Predictions of a model fitted to DFT for materials that may not exist.

LaNbO$_4$ (C2/c), F$_{O}$ | ML-HSE06 (remark: further charges may be stable) | (+1/0) charge transition level below the CBM: 1.2 eV
Nd$_{13}$Gd$_3$O$_{24}$ (C2) | ML-r²SCAN shifted to the HSE06 gap | real refractive index (589 nm): 2.0
MgRu (P1) | ML-r2SCAN | modulus of the electron spin polarization P(E$_F$): 1 %
ScRhMn (Pnma) | ML-r2SCAN | hyperbolic bandwidth: 0.00 eV
ZnZrIn$_2$ (I$\bar{4}$) | ML-r2SCAN | C44: 59 GPa
NbMoC$_2$ (R$\bar{3}$m) | ML-r2SCAN | bulk resistivity × electron mean free path: 9 ×10⁻¹⁶ Ω m²
RbNa$_3$Cr$_4$Sn$_4$O$_{16}$ (P2$_1$) | ML-HSE06 | predicted E$_g$^dir: 3.7 eV
TiIr3Cu2 (Pmmm) | ML-r2SCAN | interband part of Im ε(ω) at a photon energy of 1.5 eV: 35
K$_2$B$_3$O$_4$F$_3$ (P2$_1$2$_1$2$_1$) | ML-r2SCAN | max. thickness-mode k²: 0.3 %
Ru(0001) on KBr(001) (rock salt structure) | ML-r²SCAN+rVV10 | interlayer distance at the interface: 2.8 Å
CsGdP$_2$S$_7$ (C2) | ML-r2SCAN | magnetic ordering temperature in the mean-field approximation: 1.7 K
Ce$_4$AlGa$_3$Ag$_4$ (P$\bar{6}$2m) | ML-r2SCAN | compressional wave velocity: 3.8 km/s
Cs$_3$BAsP (Cc) | ML-r²SCAN+rVV10 | net magnetization: 0.00 μB/atom
PbSrPdO$_3$ (P$\bar{6}$) | ML-r2SCAN | minimum lattice thermal conductivity κ$_{min}$: 0.65 W/m·K
Ti$_4$Sn$_2$O$_9$ (P321) | ML-r2SCAN | interband part of Im ε(ω) at a photon energy of 3 eV: 2.5
Cu2SiO4 (Pbca) | ML-r2SCAN | lattice contribution to the permittivity ε$_{latt}$: 3.3
Au$_3$NbTeSe$_3$ (R3m) | ML-r2SCAN | k²_max (thickness-shear mode): 1 %
Ba$_7$CaPt$_2$O$_{12}$ (R32) | ML-r2SCAN | vibrational Helmholtz free energy at 298 K: 7 meV atom⁻¹
Nb4InGaO4 (Immm) | ML-r2SCAN | average sound velocity: 3.3 km/s
Ta$_2$As (P4/nmm) | ML-r2SCAN | T$_{Debye}$: 284 K
ordered InSb$_{0.25}$P$_{0.75}$ (Amm2) | ML-r²SCAN+rVV10 and r²SCAN | largest piezoelectric shear constant d: 1.4 pC/N
CeOF (P4/nmm), at 300 K | ML-r²SCAN+U | median free path of the heat carriers: 14 nm
Li$_2$NaSb (P4/mmm) | ML-r²SCAN+rVV10 | D$_{calc}$: 3.2 g cm⁻³
YZr2Cu9 (R-3m) | ML-r2SCAN | T$_{Debye}$: 346 K